Estimated by a model fitted to DFT

Within ML-r2SCAN+rVV10, AgAlSe2(101) (I-42d) with an Ir2Si(001) (Pnma) overlayer (remark: this method failed a lab check: work of separation) is found to have a W_sep of 1.77 J/m².

Within ML-r2SCAN+rVV10, ScAlO3(110) (Pnma) with a ZrSe2(0001) (P-3m1) overlayer is found to have a W_sep of 0.34 J/m².

Nb(110) (Im-3m) with a Ti3SiC2(0001) (P6_3/mmc) overlayer was studied in ML-r2SCAN+rVV10, where its W_sep equals 4.79 J/m².

ZnSe(110) (F-43m) with a SrMg(100) (Pm-3m) overlayer was studied in ML-r2SCAN+rVV10 (remark: this method failed a lab check: work of separation), where its W_sep equals 1.22 J/m².